Machine-learning estimates for real and hypothetical materials (not first-principles results)

[ML-r2SCAN meta-GGA] a-SiO₂/a-HfO₂ (oxide layer: 75% Y + 25% Nb) (remark: a learned potential made the glass; this method failed a lab check; the HfO2 is largely crystalline): threshold shift = -0.28 V
[ML-r2SCAN meta-GGA] a-SiO₂/a-HfO₂ (oxide layer: 75% Lu + 25% Hg) (remark: a learned potential made the glass; this method failed a lab check; the HfO2 is largely crystalline): threshold shift = -0.54 V
[ML-r2SCAN meta-GGA] a-SiO₂/a-HfO₂ (oxide layer: 50% Al + 50% U) (remark: a learned potential made the glass; this method failed a lab check; the HfO2 is largely crystalline): threshold shift = -0.01 V
[ML-r2SCAN meta-GGA] a-SiO₂/a-HfO₂ (oxide layer: 75% Pm + 25% Li) (remark: a learned potential made the glass; this method failed a lab check; the HfO2 is largely crystalline): threshold shift = -0.67 V
[ML-r2SCAN meta-GGA] amorphous SiO₂/HfO₂ interface with 10.9×10¹⁴ tin atoms per cm² added as an oxide layer (remark: a learned potential made the glass; this method failed a lab check; the HfO2 is largely crystalline): threshold shift = -0.02 V
[ML-r2SCAN meta-GGA] amorphous SiO2/HfO2 with an oxide layer of Y, at 10.9×10¹⁴ cations/cm² (remark: a learned potential made the glass; this method failed a lab check; the HfO2 is largely crystalline): threshold shift = -0.39 V
[ML-r2SCAN meta-GGA] a-SiO₂/a-HfO₂ (oxide layer: 50% Ta + 50% Zr) (remark: a learned potential made the glass; this method failed a lab check; the HfO2 is largely crystalline): threshold shift = -0.12 V
[ML-r2SCAN meta-GGA] a-SiO₂/a-HfO₂ (oxide layer: 75% La + 25% Gd) (remark: a learned potential made the glass; this method failed a lab check; the HfO2 is largely crystalline): threshold shift = -0.61 V
[ML-r2SCAN meta-GGA] a-SiO₂/a-HfO₂ (oxide layer: 75% Be + 25% Sr) (remark: a learned potential made the glass; this method failed a lab check; the HfO2 is largely crystalline): threshold shift = -0.31 V
[ML-r2SCAN meta-GGA] a-SiO₂/a-HfO₂ (oxide layer: 75% Y + 25% Mo) (remark: a learned potential made the glass; this method failed a lab check; the HfO2 is largely crystalline): threshold shift = -0.32 V
[ML-r2SCAN meta-GGA] amorphous SiO₂/HfO₂ interface with 3.6×10¹⁴ tungsten atoms per cm² added as an oxide layer (remark: a learned potential made the glass; this method failed a lab check; the HfO2 is largely crystalline): threshold shift = -0.22 V
[ML-r2SCAN meta-GGA] a-SiO₂/a-HfO₂ (oxide layer: 75% W + 25% U) (remark: a learned potential made the glass; this method failed a lab check; the HfO2 is largely crystalline): threshold shift = -0.23 V
[ML-r2SCAN meta-GGA] amorphous SiO2/HfO2 with an oxide layer of 75% Ta and 25% Lu (remark: a learned potential made the glass; this method failed a lab check; the HfO2 is largely crystalline): threshold shift = -0.08 V
[ML-r2SCAN meta-GGA] amorphous SiO2/HfO2 with an oxide layer of 50% Na and 50% La (remark: a learned potential made the glass; this method failed a lab check; the HfO2 is largely crystalline): threshold shift = -1.19 V
[ML-r2SCAN meta-GGA] a-SiO₂/a-HfO₂ (oxide layer: 50% Nb + 50% Sr) (remark: a learned potential made the glass; this method failed a lab check; the HfO2 is largely crystalline): threshold shift = -0.68 V
[ML-r2SCAN meta-GGA] a-SiO₂/a-HfO₂ (oxide layer: 50% Ba + 50% Tc) (remark: a learned potential made the glass; this method failed a lab check; the HfO2 is largely crystalline): threshold shift = -0.88 V